Estimates, from a fitted model

Columns: ML-estimated lattice part of the thermal conductivity [W/(m K)]; ML-estimated mean atomic volume [Å³]; ML-estimated highest zone-center phonon frequency [cm⁻¹]; ML-estimated Debye temperature [kelvins]
Sb7TeMo3As2Os: 2.2 22 285 295
MgV4O11: 4.0 12.7 1010 502
Gd3GeSbTe7: 0.66 30 198 190
La5In2Bi6: 1.6 33 143 167
Ge0.99Ti0.018V0.002Te: 1.7 27 148 215
NdMg2P2: 6.1 22 321 399
PbS0.98Se0.02 (#225): 1.8 26 69.2 188
Ba3InSb3: 0.74 38 164 173